Provenance: each value below was estimated by a machine-learned model emulating the named method, and none was calculated or measured. Some random noise has been added.

We consider a substitutional Ca impurity at the Mo site adjacent to a Mo vacancy defect in molybdenite (molybdenum disulphide) (P63/mmc, #194), for which the estimated DFT-HSE06 binding energy (positive if they attract) (between neutral defects) is 1.0 eV.
Estimated interfacial work of separation for the NiAl(110)/α-MoB-type WB(112) stack with 1.1e15 chlorine atoms per square centimetre between the layers (remark: this method has passed no lab check, and failed one on pairs that react) (estimated r2SCAN+rVV10): 1.00 J m-2.
For the Ag(111)/orthorhombic perovskite-type LaScO3(001) interface after the addition of an amount of hydrogen equivalent to 3/4 ML (remark: not checked against measurements), the estimated DFT-r2SCAN relaxed work of separation is 0.4 J m-2.
Evaluating the attachment energy (one extra neutral interstitial joining a neutral cluster, positive if bound) for an interstitial hydrogen atom attached to the vacancy-dopant cluster BV in diamond-cubic Ge (Fd-3m, cubic) with estimated DFT-HSE06 gives 2.9 eV.
[estimated DFT-HSE06] The binding energy (positive if they attract) (between neutral defects) for the Ruᵢ-Si_Zn associate in zinc-blende ZnSe is about 1.28 eV.
Method: estimated DFT-r2SCAN; property: segregation energy; structure: manganese at an interstitial site at the SiGe(001) face beneath a layer of a-HfO1.22N0.52 (remark: an idealized interface; a learned potential made the glass); value: -0.7 eV.
At the estimated DFT-HSE06 level, the binding energy (positive if they attract) (between neutral defects) for As on O's site next to Bi on O's site in wurtzite ZnO (P63mc) is 1.19 eV.
Estimated DFT-HSE06 association energy (neutral defects, positive means attraction) for a Zr–N defect pair (Zr_{i}–N_{O}) in cuprite dicopper oxide: 1.5 eV.
Based on estimated DFT-HSE06, the complex binding energy (neutral defects, energy cost of separating the pair) for Bi on Zn's site next to S on Se's site in zinc-blende ZnSe (F-43m) is estimated at about 0.9 eV.
Property: binding energy (positive if they attract) (between neutral defects); system: the Ni interstitial adjacent to a monovacancy in germanium (Ge); estimated DFT-HSE06 value: about 3.0 eV.
Property: E_bind for neutral defects (isolated defects minus complex); system: a strontium–bromine defect pair (Sr_Cd–Br_Te) in cubic cadmium telluride; estimated DFT-HSE06 value: 0.8 eV.
For interstitial nickel at the boundary between Si(110) and a film of Mo3Ge (A15) (remark: an idealized interface), the best-site segregation energy expected from estimated DFT-r2SCAN is -1.71 eV.
Going by estimated DFT-HSE06, the association energy (neutral pair from neutral constituents, positive means attraction) for P on N's site next to interstitial Ta in wurtzite AlN (P63mc) should be 1.5 eV.
